amorphous Ge-H-N (39 at.% H and 18 at.% N, balance Ge, density 2.247 g/cm³) by ML-r²SCAN+rVV10 (remark: a learned potential made the glass) → modulus of elasticity in tension 89 GPa